Predictions of a model fitted to DFT for known or invented materials:

With ML-r2SCAN, we obtain for CeCa2 in Imma an interband imaginary permittivity ε″ at 1 eV of 35.0.
With ML-r²SCAN+rVV10, we obtain for LiZnInSe3 in Cm an n-type DOS effective mass of 0.180 m0.
With ML-r2SCAN, we obtain for Rh2Br7ClF14 in P21 an amorphous limit of the lattice thermal conductivity of 0.386 W/(m K).
With ML-r2SCAN, we obtain for Ba4SrAgSbO9 in C2/m an energy separation between the two highest valence bands of 0.044 eV.